{"formula": "trigonal NaMgGaF6", "sg": "P-31c", "xc": "ML-r2SCAN", "estimated energy band gap [eV]": 7.23}
{"formula": "Ni2Si", "sg": "I4/mmm", "case": "(001) surface", "xc": "ML-RPBE", "E_surf [J/m2]": 1.68}
{"formula": "monoclinic Ag2AlGaO4", "sg": "C2/m", "xc": "ML-r2SCAN", "shear modulus [GPa]": 54}
{"formula": "NbNiTeSe", "sg": "I4/mmm", "xc": "ML-r2SCAN+rVV10", "formation enthalpy [eV/atom]": -0.54}
{"formula": "amorphous Hf96Nb4 oxynitride with 14% N", "xc": "ML-r2SCAN+rVV10", "remark": "a learned potential made the glass", "dens. [g/cm^3]": 9.53}
{"formula": "Ir(001) deposited on AlF3(11−20)", "xc": "ML-r2SCAN+rVV10 with HSE06 band edges", "Schottky barrier Φn [eV]": 2.74}
{"formula": "K3Sc3SnSe8", "sg": "P-43m", "case": "at 300 K", "xc": "ML-r2SCAN+rVV10", "κL (isotopically pure) [W/m·K]": 1.45}
{"formula": "monoclinic Cs16Hg7SnH8Cl24", "sg": "Cm", "xc": "ML-HSE06", "estimated energy band gap [eV]": 3.75}
{"formula": "cubic Hf5Zr3P12", "sg": "I2_13", "xc": "ML-r2SCAN", "shear modulus [GPa]": 70}
{"formula": "orthorhombic RuB2", "case": "(010) surface", "xc": "ML-r2SCAN", "COOH adsorption energy (r2SCAN) [eV]": -1.77}
{"formula": "rhombohedral Cu4SnP10", "sg": "R3m", "case": "Mg_Cu", "xc": "ML-r2SCAN with HSE06 band edges", "remark": "further charges may be stable", "(+1/0) defect level above the top of the valence band [eV]": 1.02}
{"formula": "monoclinic MnGaF5", "sg": "C2/c", "case": "at 300 K", "xc": "ML-r2SCAN+U", "κL (isotopically pure) [W/m·K]": 2.18}
{"formula": "tetragonal Sr14Ga11Pt3Au14", "sg": "P-4m2", "xc": "ML-r2SCAN", "shear modulus [GPa]": 20.5}
{"formula": "Mg13Mn14O42", "sg": "R-3", "xc": "ML-HSE06", "estimated energy band gap [eV]": 2.05}
{"formula": "tetragonal BaAgCu2F8", "sg": "I-4", "xc": "ML-r2SCAN", "effective mass of a hole (m*h) [mₑ]": 16.1}
{"formula": "monoclinic HgMo2O4(AsO4)2", "sg": "P2_1/c", "case": "(010) surface", "xc": "an ML model of the study of adsorption in HSE06 (starting from r2SCAN's structures)", "E_ads of OH (HSE06) [eV]": 2.35}